Machine-learning estimates, not calculations

Bi2O2Se (101) (I4/mmm)/KO (110) (Cmce) interface; surrogate r2SCAN+rVV10; work of separation 0.72 J/m²